Surrogate-model predictions

At the ML-predicted r2SCAN+rVV10 level, P42/mnm MoO2(101) on I4/mmm In(101) shows an interfacial work of separation of 1.11 J/m^2.
According to ML-predicted r2SCAN+rVV10, SrCN$_{2}$ (11$\bar{2}$0) with a NaHF$_{2}$ (01$\bar{1}$2) overlayer has an interfacial work of separation of 0.51 J/m^2.